# Estimates from a network trained on simulations for known or invented materials

formula	symmetry	system	method	remark	result
AlGaAs2(100) [zincblende (110)]/SrMnO3(100) interface	-	-	ML-r²SCAN+rVV10	this method failed a lab check	ideal work of separation 2.3 J m⁻²
Sr3Nb on amorphous Al2O3 with 2 O/nm² between them	-	-	ML-r2SCAN	a learned potential made the glass; this method failed a lab check	WF_eff 3.2 eV
InSc2LiS4	R-3m, #166	-	ML-r2SCAN	-	K0 53 GPa
bcc tungsten	-	Rh at infinite dilution	ML-r2SCAN	-	solution energy E_sol (elemental solute reference) 1.0 eV
PtB3	P63/mmc, #194	-	ML-r2SCAN	-	K0 250 GPa
(110) KBTe2 surface	I4/mcm, #140	-	ML-r2SCAN	-	surface energy σ 0.2 J m⁻²
CuAl3Sb2Se2	Pmc21	carriers: holes	ML-HSE06 with spin-orbit coupling where it matters, averaged at 300 K, over all directions	-	HSE06 mean hole effective mass mh* 0.5 m_e
Y4C7	P21/c, #14	H_{i} center	ML-r²SCAN with HSE06 band edges	further charges may be stable	trap level Et − Ev (0/+1) 0.8 eV
La5Mo2O12	P1	-	ML-HSE06, on the structure from r²SCAN+U	-	HSE06 electronic dielectric constant 4.5
(112) TlPd3 surface	I4/mmm, #139	-	an ML model of the study of adsorption in HSE06 (starting from r²SCAN's structures)	-	E_ads of OH (HSE06) 0.8 eV
SiO2	P42/mnm	N on O's site	ML-r²SCAN with HSE06 band edges	further charges may be stable	trap level Et − Ev (0/+1) 0.8 eV
amorphous Ge17Sn13Te70	-	-	ML-r²SCAN+rVV10	a learned potential made the glass	elastic modulus (E) 23 GPa
CoP2Se6	R3, #146	evaluated at temperature T = 300 K	ML-r²SCAN+rVV10	-	isotope-pure lattice thermal conductivity (LTC) 4 W m-1 K-1
BaFeSi4O10	P4/nmm	at 300 K	ML-r²SCAN+U	-	isotope-pure lattice thermal conductivity (LTC) 1.5 W m-1 K-1
Rh6MnSc	P4/mmm, #123	-	ML-r2SCAN	without LO-TO splitting	highest phonon wavenumber at q = 0 (without LO–TO splitting) 271 cm-1
Y12AuTa3O28	P2	-	ML-r²SCAN and HSE06	-	electronic contribution to the dielectric constant 4.2
(130) KRb5I6 surface	C2/m, #12	-	ML-r²SCAN+rVV10	-	surface energy σ 0.2 J m⁻²
double-layer PtP2	-	-	ML-r²SCAN+rVV10	this method failed a lab check	W_sep 0.44 J m⁻²
Y2BaSi2O7F2	P-1, #2	Mg_{Y} center	ML-DD-RSH-CAM	further charges may be stable	trap level Et − Ev (-1/0) 2.5 eV
W4Y2LiNaO16	Cmc21, #36	-	ML-r²SCAN+rVV10	-	K0 93 GPa
(111) CuNi5O6 surface	C2/m, #12	from the bulk band edges	ML-HSE06	-	VBM depth below vacuum 5.4 eV
AlPdSi3	Pm-3n	(110) surface	ML-PBEsol	-	surface energy σ 0.8 J m⁻²
Cu3OsGe4	R-3m	(11-20) surface	ML-r2SCAN	-	surface energy σ 0.9 J m⁻²
amorphous As29Ge27Te32Se12	-	-	an ML model of a learned potential	-	ρ 5.0 g/cc
NdRbS2	R-3m, #166	-	ML-r²SCAN+rVV10	-	Tr(κL)/3 of the isotopically pure material at 300 K (BTE, r2SCAN functional) 4 W m-1 K-1
(10-10) Zr15Ge6C10 surface	P-3m1, #164	-	ML-RPBE	-	DFT-RPBE adsorption energy E_ads of S -2.2 eV
aluminum containing dissolved platinum at 700 kelvin	-	-	ML-r2SCAN	-	Gibbs energy of GB segregation -0.6 eV
Pd12Ni6Ta3U	P4/mbm, #127	-	ML-r²SCAN, quasi-harmonic to first order	-	αV/3 at 300 K (r2SCAN) 10 ×10⁻⁶ K⁻¹
InGa2AlO6	Pna21	-	ML-r2SCAN	-	G 72 GPa
TaN(100)–single-layer MoSi2N4 interface	-	-	ML-r²SCAN+rVV10	-	Wad (unrelaxed) 0.9 J m⁻²
Sr(111) on Cu2O(111) (cuprite structure)	-	-	ML-r²SCAN+rVV10 with HSE06 band edges	-	n-type SBH 0.6 eV
Si18H28I2	P-1, #2	-	ML-r²SCAN+rVV10	-	effective mass of holes 2.5 m_e